Estimated by a model fitted to DFT

When Sn2S3 (001) on a Li2PdO2 (001) substrate is calculated with surrogate r²SCAN+rVV10, the ideal work of separation is 0.45 J/m^2.
When LaS (100) on a ScNi2 (111) substrate is calculated with surrogate r²SCAN+rVV10, the ideal work of separation is 2.26 J/m^2.
When Pmmn Cu3Sn(100) on P21/c MoO2(010) is calculated with surrogate r²SCAN+rVV10, the ideal work of separation is 0.96 J/m^2.
We ran surrogate r²SCAN+rVV10 on ZnSe (100) on a MgO (100) substrate and found that its ideal work of separation is 0.67 J/m^2.
When Bi3Se4 (0001) on a TaB2 (10-11) substrate is calculated with surrogate r²SCAN+rVV10, the ideal work of separation is 0.95 J/m^2.
We ran surrogate r²SCAN+rVV10 on Li (100) on a Hf (10-10) substrate and found that its ideal work of separation is 1.83 J/m^2.
When I4/mmm NbGa3(101) on P-6m2 NbN(10-11) is calculated with surrogate r²SCAN+rVV10, the ideal work of separation is 3.15 J/m^2.
When a film of Au (111) on SiO2 (101) (α-cristobalite structure) is calculated with surrogate r²SCAN+rVV10 (remark: this method failed a lab check: a work of adhesion's change between two substrates), the ideal work of separation is 0.34 J/m^2.